Estimates, from a fitted model

For each compound: ML-estimated surface electron affinity [eV]; ML-estimated high-frequency relative permittivity; ML-estimated formation enthalpy [eV/atom]
Au2S0.15O2.85 5.6 7.2 -0.19
CBrAs 3.4 3.9 0.54
KAu (potassium auride) 2.0 7.3 -0.26
Ti3CoBr15 4.9 4.3 -1.15
GeO (germanous oxide) 3.7 6.1 -1.41
Cu3GeO5 4.6 4.4 -1.17
TeAlC2Br3F6 3.2 2.6 -1.61
Ni0.2425C0.7275S2 3.9 4.9 0.01